Surrogate-model predictions (not simulated directly):

ML-DFT-r2SCAN run on Sr4La5Zn18Cu8Bi [P4/mmm] finished: 450 nm reflectance = 58.2 %
ML-r2SCAN+U run on Fe₃Mn₂Na₈O₂₄Zn₃ [Im-3m] finished: Debye temperature θD = 562 K
ML-DFT-r2SCAN run on As₂H₂O₁₀Si₃Sr [P2₁], 300 K finished: κL at 100 nm grain size = 1.49 W m-1 K-1
ML-DFT-r2SCAN run on Mn₂Nb₃W [P4/mmm] finished: imaginary part of the interband dielectric function at 1.25 eV = 45.2
ML-r2SCAN+rVV10 run on S₅Ta [Cmcm] finished: transverse elastic wave velocity vt = 1.84 km s⁻¹
ML-DFT-r2SCAN run on As₆Ca₆Mn₃Y₂ [P6/mmm] finished: spin polarization ratio at the Fermi energy (absolute value) = 2.6 %
ML-r2SCAN+rVV10 run on Al(001) coating on GaPO₄(01−12) finished: interfacial spacing d = 1.42 Å
ML-DFT-r2SCAN run on La3(TeO6)(BO3) [P63] finished: average speed of sound = 3.24 km s⁻¹